Estimates, from a fitted model

Table. ML-estimated band gap [eV].
Al2Te: 1.32
Li4ErFePb2O9: 1.98
TbAg(PSe3)2: 1.89
Mo0.4W0.6S2: 2.03
Ba0.45Mg2.55B50C8: 2.49
BaAl0.02B1.98O4: 6.29
Sr4Te3S4: 1.64
Sr3N2: 0.99